Surrogate-model predictions

According to surrogate r2SCAN+rVV10, Pm-3m YAg(100) on P63/mmc LiO(11-20) (remark: this method failed a lab check: work of separation) has a work of separation W_sep of 6.8 J/m2. According to surrogate r2SCAN+rVV10, the AgGaSe2(110) (I-42d)/CuInS2(101) (I-42d) interface has a work of separation W_sep of 0.4 J/m2. According to surrogate r2SCAN+rVV10, P6/mmm LaZn5(0001) on Pbcm PbO(100) (remark: this method failed a lab check: work of separation) has a work of separation W_sep of 0.6 J/m2. According to surrogate r2SCAN+rVV10, the NbGa3(101) (I4/mmm)/Mg(0001) (P63/mmc) interface has a work of separation W_sep of 1.9 J/m2. According to surrogate r2SCAN+rVV10, the SrY2O4(001) (Pnma)/AlF3(01-12) (R-3c) interface has a work of separation W_sep of 1.3 J/m2. According to surrogate r2SCAN+rVV10, the LaRu2(100) (Fd-3m)/MoP(0001) (P-6m2) interface has a work of separation W_sep of 4.1 J/m2. According to surrogate r2SCAN+rVV10, the Co2MnSi(111) (Fm-3m)/NbRu(110) (P4/mmm) interface has a work of separation W_sep of 4.7 J/m2. At the surrogate r2SCAN+rVV10 level, the TiAl3(101) (I4/mmm)/GaTe(20-1) (C2/m) interface (remark: this method failed a lab check: work of separation) shows a work of separation W_sep of 0.8 J/m2. At the surrogate r2SCAN+rVV10 level, P63/mmc Co(0001) on Fddd RuGa2(111) (remark: this method failed a lab check: work of separation) shows a work of separation W_sep of 2.8 J/m2. At the surrogate r2SCAN+rVV10 level, the Ru4Si3(010) (Pnma)/Cs2PtC2(10-10) (P-3m1) interface (remark: this method failed a lab check: work of separation) shows a work of separation W_sep of 0.8 J/m2. At the surrogate r2SCAN+rVV10 level, C2/c BiVO4(010) on P21/m HfSe3(001) shows a work of separation W_sep of 0.3 J/m2. At the surrogate r2SCAN+rVV10 level, the CuS(0001) (P63/mmc)/Ni2Si(001) (Pnma) interface shows a work of separation W_sep of 2.1 J/m2. According to surrogate r2SCAN+rVV10, the MoP(10-10) (P-6m2)/PbBr2(001) (Pnma) interface (remark: this method failed a lab check: work of separation) has a work of separation W_sep of 0.5 J/m2. At the surrogate r2SCAN+rVV10 level, P42/nmc HfO2(101) on P63mc ZnO(0001)B shows a work of separation W_sep of 2.4 J/m2. According to surrogate r2SCAN+rVV10, the CoGa(110) (Pm-3m)/MoO3(100) (Pnma) interface (remark: this method failed a lab check: work of separation) has a work of separation W_sep of 1 J/m2. At the surrogate r2SCAN+rVV10 level, the HoMg(100) (Pm-3m)/Sr3Sn2O7(100) (Cmcm) interface (remark: this method failed a lab check: work of separation) shows a work of separation W_sep of 1.7 J/m2.